Estimates, from a fitted model

Columns: ML-estimated formation enthalpy per atom [eV/atom]; ML-estimated Young modulus [GPa]
CaTi6Se13: -1.29 58
La3AsO6: -3.23 115
Ag2Sb: 0.01 59
Yb2CeO3: -3.24 172
R-3m PrHO: -2.40 130
Sr6ErGe3BrO13: -2.92 101
V0.9Ir0.1O2: -2.30 168
Pt4Ge: -0.25 169
Ru9O26: -0.83 180
LiGaH4: -0.14 18.3
Fe2H2Zn3GeO9: -1.66 132
Imma KPd2Cl5: -1.08 20.9
CsBaBr3: -2.42 21.4
NH4Cr(ClO4)2: -0.73 20.2
DyAsSe4: -0.90 45.0
Rb2SrO2: -1.94 48.1
LiLaF4: -4.07 85
Pr3Al5O12: -3.61 246
I2O3: -0.36 44.8
HfPt16: -0.18 189
Rb6Mn2O5: -1.59 34.4
Dy0.85Pr0.15O2: -3.44 183
Cmcm KIO2Cl2: -1.02 18.8